Neural-network predictions for possibly hypothetical materials (not calculations).

Compound, Symmetry, Method, ε_2^inter(1.25 eV)
SrLaPd₆, "P6₃/mmc, hexagonal", ML-r²SCAN, 23
La₅Y₅Pd₆, "P1̄, triclinic", ML-r²SCAN, 30
La₅Co₄Ag, "P4/mmm, tetragonal", ML-r²SCAN, 28
Y₃Rh₂PdIn₃, "P6̄2m, hexagonal", ML-r²SCAN, 23
HfAu₂Ni₉, "P4/mmm, tetragonal", ML-r²SCAN, 40
YGeTi₂N₄, "P2/m, monoclinic", ML-r²SCAN, 11
CoCu₄Ga₅, "P4/mmm, tetragonal", ML-r²SCAN, 31
Ti₃Pd₂Zn₃, "P4mm, tetragonal", ML-r²SCAN, 35
Pd3Fe3B2, Cmcm, ML-r²SCAN, 34
Tb2Ru2Zn, Immm, ML-r²SCAN, 28
Rh₂NiIn₃, "Cmcm, orthorhombic", ML-r²SCAN, 20
GaCo₃Ni₄, "I4/mmm, tetragonal", ML-r²SCAN, 34
Mg₃MnNi₂, "Fd3̄m, cubic", ML-r²SCAN, 33
Au2CoIn, P4/mmm, ML-r²SCAN, 30
Hf₂InZr, "P6₃/mmc, hexagonal", ML-r²SCAN, 30
Ac4HfZn4Ga15, Pmna, ML-r²SCAN, 41
TaPd₃Pt₃Rh₅, "P4/mmm, tetragonal", ML-r²SCAN, 51
TiRhAuZn, "P4mm, tetragonal", ML-r²SCAN, 30
AcPd₄In₂Sn, "R3̄m, rhombohedral", ML-r²SCAN, 18
Y₂Hf₄Al₆CoRu₃, "P3̄m1, trigonal", ML-r²SCAN, 28
CoNi₂BiC, "P4/mmm, tetragonal", ML-r²SCAN, 27
NbMnSi, "Pnma, orthorhombic", ML-r²SCAN, 32
CaSi₅, "Pbam, orthorhombic", ML-r²SCAN, 5.7
B₈AuGa₂, "C2/m, monoclinic", ML-r²SCAN, 14
Ca₃LaGdBi₃Pt₃, "P3m1, trigonal", ML-r2SCAN+rVV10, 10
Ba2Pd3Al4Ge, P-4m2, ML-r²SCAN, 28
Cu₄ZnAl, "F4̄3m, cubic", ML-r²SCAN, 9
Eu₂ZnH₆, "P6/mmm, hexagonal", ML-r²SCAN, 4.5
AlAu₅, "P6̄2m, hexagonal", ML-r²SCAN, 26
Ca₅Pd₂Si, "I4/mcm, tetragonal", ML-r²SCAN, 20
Ni₄Sb, "P4/nbm, tetragonal", ML-r²SCAN, 36
SrCu₄In₄, "I4/m, tetragonal", ML-r²SCAN, 45